Crystal; Symmetry; Method; Cohesive energy per atom [eV per atom]
MgV₂ZnSeF₁₂; C2/m; ML-DFT (r2SCAN); 4.37